ML-estimated Debye temperature of Ge12Rh4Si is 418 K at RT.

The accepted ML-estimated Debye temperature θ_D of Na5Ti3 is 270 K.

FePd2O2's ML-estimated Debye temperature is 259 K.

CaSb0.4As1.6 is characterized by a room-temperature ML-estimated characteristic Debye temperature of 280 kelvin.

The ML-estimated Debye temperature of GdInSTeO is generally given as 209 K.

We study LuIrSn, whose ML-estimated Debye temperature is 270 K.

"Yb2Pt3Ge5","ML-estimated Debye temperature","359 K"

As a reference point, TbGa5Si has an ML-estimated Debye temperature of 267 K.